These calculated values have been blurred a little, so none is exact

approximate HSE06 hybrid DFT predicts that F on the O site next to C on the O site in baddeleyite-type HfO$_2$ (remark: C_O–F_O(+7) has rearranged away from the named sites; C_O–F_O(+7) may not be converged; C_O–F_O(+5) may not be converged) has a (7+/5+) thermodynamic transition level below the conduction band edge of 3.64 eV. approximate HSE06 hybrid DFT predicts that Cl on O's site next to interstitial O in α-Al2O3 [R-3c] has a (1+/1−) thermodynamic transition level below the conduction band edge of 3.7 eV. approximate HSE06 hybrid DFT gives P on C's site next to Si on C's site in 4H-SiC [P63mc] a (2+/1+) thermodynamic transition level above the valence band edge of 0.28 eV.